Crystal & Space group & Functional & Remark & Result \\
\hline
MgZn2WN4 & P2_1/c, monoclinic & ML-r²SCAN & - & estimated band gap 2.93 eV \\
KTaO3/BaxSr1−xTiO3 (x = 0.5) heterostructure (substrate: NdScO3(001)) & - & an ML model of a dielectric-dependent hybrid + spin-orbit coupling & this method failed a lab check & electron barrier from the first layer into the second -0.14 eV \\